| compound | symmetry | functional | K [GPa] |
|---|---|---|---|
| ordered LiAg3Te0.5Se1.5 | I4132, No. 214 | ML-r2SCAN meta-GGA | 49 |
| CuAgAuAl | I-4m2, No. 119 | ML-r2SCAN meta-GGA | 135 |
| Al2Ir3Zn3 | Amm2 | ML-r2SCAN meta-GGA | 187 |
| CrPMoO6 | C2/c | ML-r2SCAN+U | 217 |
| YAuAs | P3m1 | ML-r2SCAN meta-GGA | 91 |
| Rh2IrSb | I4/mmm | ML-r2SCAN meta-GGA | 246 |
| Ta8FeSi8Ru7 | P63/mmc | ML-r2SCAN meta-GGA | 248 |
| DyHfAl2Ga2Co6 | Amm2, No. 38 | ML-r2SCAN meta-GGA | 134 |
| NaY3TlZn4Pd2 | Cmcm, No. 63 | ML-r2SCAN meta-GGA | 64 |
| Ca5Si | Cmmm, No. 65 | ML-r2SCAN meta-GGA | 23 |
| MoOF2 | Immm, No. 71 | ML-r2SCAN+U+rVV10 | 50 |
| La5Au4In | P4/mmm, No. 123 | ML-r2SCAN meta-GGA | 67 |
| Nb5Al3Ga2Re4Si | R3m, No. 160 | ML-r2SCAN meta-GGA | 213 |
| Sr2CrCuAl4 | Amm2 | ML-r2SCAN meta-GGA | 51 |
| Ba3Te4 | C2/m, No. 12 | ML-r2SCAN+rVV10 | 27 |
| BaRhIr2Ga4 | R-3m, No. 166 | ML-r2SCAN meta-GGA | 100 |
| Y2BiSe | I41md, No. 109 | ML-r2SCAN+rVV10 | 68 |
| K2TiSnTeSe8 | P21/m, No. 11 | ML-r2SCAN+rVV10 | 21 |
| Ti2ScV | P4/mmm, No. 123 | ML-r2SCAN meta-GGA | 86 |
| SrHBr (strontium hydride bromide) | P-31m, No. 162 | ML-r2SCAN meta-GGA | 27 |
| La5Sm15As16P4 | Cm | ML-r2SCAN+rVV10 | 78 |
| ScMnGe | Pnma, No. 62 | ML-r2SCAN meta-GGA | 89 |
| SrCo4Ga6 | P-6m2, No. 187 | ML-r2SCAN meta-GGA | 94 |
| VMnRuGa | F-43m | ML-r2SCAN meta-GGA | 162 |
| Zr5Nb11Pt2 | P4mm | ML-r2SCAN meta-GGA | 153 |
| Sc4AuC2Sb | P-6m2, No. 187 | ML-r2SCAN meta-GGA | 108 |
| VWTh4 | P4/mmm, No. 123 | ML-r2SCAN+rVV10 | 77 |
| Ti6NiPt5 | C2/m, No. 12 | ML-r2SCAN meta-GGA | 203 |
| AgPtAsSc6 | P-31c, No. 163 | ML-r2SCAN meta-GGA | 84 |
| Al5Si | P21/c, No. 14 | ML-r2SCAN meta-GGA | 87 |
| Mg4IrAg | C2/m, No. 12 | ML-r2SCAN meta-GGA | 68 |
| Li4Re2O9 | P-3c1, No. 165 | ML-r2SCAN meta-GGA | 72 |